# Approximate values from a learned model for materials that may not exist (not calculations)

| Compound | Symmetry | Method | Elastic constant (C12) [GPa] |
|---|---|---|---|
| Nb2Au | Cmme | ML-r²SCAN | 157 |